# Surrogate-model predictions for possibly hypothetical materials

With ML-r2SCAN+rVV10, we obtain for the orthorhombic LiNO3·3H2O (001) surface [Cmcm] (from the bulk band edges) an ionization energy of 7.10 eV. Calculations on the orthorhombic BaLa2Se4 (130) surface [Cmcm] (from the bulk band edges) with ML-HSE06 yield an ionization energy of 5.15 eV. With ML-HSE06, we obtain for the orthorhombic Sr2FeSbSe5 (001) surface [Pnma] (from the bulk band edges) an ionization energy of 5.75 eV. With ML-HSE06, we obtain for the orthorhombic Be7AlAsTe7 (100) surface [Pmm2] (from the bulk band edges) an ionization energy of 5.46 eV. With ML-HSE06, we obtain for the (001) surface of Mg3SeTe2 [Immm] (from the bulk band edges) an ionization energy of 5.18 eV. Calculations on the rhombohedral La2(CN2)3 (11-23) surface [R-3c] (from the bulk band edges) with ML-HSE06 yield an ionization energy of 6.63 eV. Calculations on the hexagonal Y3CuSnS7 (10-10) surface [P63] (from the bulk band edges) with ML-r2SCAN yield an ionization energy of 5.85 eV. Calculations on the orthorhombic LaHfTaO6 (010) surface [Pna21] (from the bulk band edges) with ML-HSE06 yield an ionization energy of 7.89 eV.